Learned estimates of DFT results for real and hypothetical materials.

Within ML-r2SCAN, ZrTaCo2 (space group P3m1) is found to have a universal elastic anisotropy index of 0.48.
Ag2GeSiSe4 (space group Fmm2) was studied in ML-r2SCAN+rVV10, where its universal elastic anisotropy index equals 1.69.
Ga2Sn2O5 (space group P2/c) was studied in ML-r2SCAN+rVV10, where its universal elastic anisotropy index equals 2.01.
Sr2Mg3Au2 (space group C2/m) was studied in ML-r2SCAN, where its universal elastic anisotropy index equals 0.78.
Ga2Po6Sb4Se3 (space group R-3m) was studied in ML-r2SCAN, where its universal elastic anisotropy index equals 1.59.
YHo3Co2Si4 (space group P6mm) was studied in ML-r2SCAN, where its universal elastic anisotropy index equals 0.151.
Within ML-r2SCAN+rVV10, Ba4GeN4 (space group P-43n) is found to have a universal elastic anisotropy index of 0.96.
Within ML-r2SCAN, GaZr4N2S (space group P-6m2) is found to have a universal elastic anisotropy index of 0.158.